Values estimated by a neural network for known or invented materials (not calculations)

Task: estimate the ML-HSE06 result for Ba2MgS3 (Pnma).
Answer: estimated band-gap energy 3.23 eV

Task: estimate the ML-HSE06 result for CaGe2F6 (P63/mcm).
Answer: estimated band-gap energy 5.45 eV

Q: What does ML-HSE06 give for KCd2AlTe4 (I-42m)?
A: The estimated band-gap energy is 1.96 eV.

Task: estimate the ML-HSE06 result for C18H15GaCl3P (P-1).
Answer: estimated band-gap energy 4.51 eV

Q: What does ML-HSE06 give for Cs3CuWS5 (Pnma)?
A: The estimated band-gap energy is 2.00 eV.

Task: estimate the ML-G0W0 with spin-orbit coupling result for CsSrP (Pnma).
Answer: estimated band-gap energy 2.44 eV

Task: estimate the ML-GW (G₀W₀@HSE06) result for Cu2HgSnSe2O2 (Fmm2).
Answer: estimated band-gap energy 0.27 eV

Q: What does ML-GW (G₀W₀@HSE06) give for VPO5 (R-3m)?
A: The estimated band-gap energy is 3.10 eV.